Machine-learning estimates, not calculations

rhombohedral LaAlO3 (space group R-3c), Ge on La's site next to Sr on La's site by ML-estimated HSE06 (remark: shallow levels aren't counted) → transition level above valence band (+2/+1) 0.16 eV
wurtzite ZnO, Zn$_\text{i}$-In$_\text{Zn}$ by ML-HSE06 (remark: shallow levels aren't counted) → transition level above valence band (+3/+1) 2.22 eV
wurtzite AlN (space group P63mc), As on Al's site next to Si on Al's site by surrogate HSE06 (remark: shallow levels aren't counted) → transition level above valence band (+3/+1) 2.47 eV
monoclinic HfO2 (space group P21/c), Na on Hf's site next to interstitial Li by surrogate HSE06 (remark: shallow levels aren't counted) → transition level above valence band (+1/0) 0.56 eV